Crystal & Theory & Remark & n-SBH [eV] \\
\hline
P21/m ZrTe3(001) on R-3m SmSI(0001) & ML-r²SCAN+rVV10 with HSE06 band edges & this method failed a lab check; 4f levels left out & 1.51 \\
P-6m2 WN(0001) on P63/mmc Al5C3N(0001) & ML-r²SCAN+rVV10 with HSE06 band edges & this method failed a lab check & 0.53 \\
SrN$_{2}$O$_{6}$(100) [Pa$\bar{3}$] covered by Ta$_{5}$Si$_{3}$(110) [I4/mcm] & ML-r²SCAN+rVV10 with HSE06 band edges & this method failed a lab check & 1.07 \\
BaHBr(001) [P4/nmm] covered by ScAl$_{3}$(110) [Pm$\bar{3}$m] & ML-r²SCAN+rVV10 with HSE06 band edges & this method failed a lab check & 1.01 \\
CsHgF$_{3}$(100) [Pm$\bar{3}$m] covered by NdTe(100) [Fm$\bar{3}$m] & ML-r²SCAN+rVV10 with HSE06 band edges & this method failed a lab check; 4f levels left out & -0.29 \\
Fm-3m Au(100) on R-3m CdCl2(0001) & ML-r²SCAN+rVV10 with HSE06 band edges & this method failed a lab check & 0.67 \\
LiF(100) [Fm$\bar{3}$m] covered by NiSi(111) [Pnma] & ML-r²SCAN+rVV10 with HSE06 band edges & this method failed a lab check & 5.27 \\
P21/m HfTe3(001) on P63mc MgTe(10-10) & ML-r²SCAN+rVV10 with HSE06 band edges & this method failed a lab check & 2.45 \\
InN(0001)B [P6$_{3}$mc] covered by ThSe(100) [Fm$\bar{3}$m], lattice match 2 & ML-r²SCAN+rVV10 with HSE06 band edges & this method failed a lab check & -0.96 \\
Cu$_{3}$AsS$_{4}$(010) [Pmn2$_{1}$] covered by BaAg$_{2}$(112) [Imma] & ML-r²SCAN+rVV10 with HSE06 band edges & this method failed a lab check & 0.34 \\
MoO$_{3}$(100) [Pnma] covered by CoPt(001) [P4/mmm] & ML-r²SCAN+rVV10 with HSE06 band edges & this method failed a lab check & 0.22 \\
BaTiO$_{3}$(100) [P4mm] covered by TaB(001) [Cmcm] & ML-r²SCAN+rVV10 with HSE06 band edges & this method failed a lab check & 0.27 \\
SrO(100) [Fm$\bar{3}$m] covered by YIr$_{2}$(100) [Fd$\bar{3}$m] & ML-r²SCAN+rVV10 with HSE06 band edges & this method failed a lab check & 1.32 \\
ZnSnSb$_{2}$(100) [I$\bar{4}$2d] covered by ThN(100) [Fm$\bar{3}$m] & ML-r²SCAN+rVV10 with HSE06 band edges & this method failed a lab check & 0.35 \\
BiSe$_{2}$(10$\bar{1}$) [C2/m] covered by TmAu(110) [Pm$\bar{3}$m] & ML-r²SCAN+rVV10 with HSE06 band edges & this method failed a lab check; 4f levels left out & 0.30 \\
I4/mmm Mn2Au(001) on C2/m SrBi2O4(100) & ML-r²SCAN+rVV10 with HSE06 band edges & this method failed a lab check & 0.66 \\